At the ML-r2SCAN+rVV10 level, the monoclinic AgNbO5Ti (11-2) surface [C2/m, monoclinic] (from the bulk band edges) shows an ionization potential of 6.59 eV.
At the ML-r2SCAN level, the orthorhombic Ca2F2S3Sn (011) surface [Pnma, orthorhombic] (from the bulk band edges) shows an ionization potential of 5.84 eV.
At the ML-r2SCAN level, the monoclinic La2O6W (100) surface [P2/c, monoclinic] (from the bulk band edges) shows an ionization potential of 5.99 eV.
According to ML-HSE06, the orthorhombic Ba4FeO8Ta (151) surface [Cmmm, orthorhombic] (from the bulk band edges) has an ionization potential of 3.77 eV.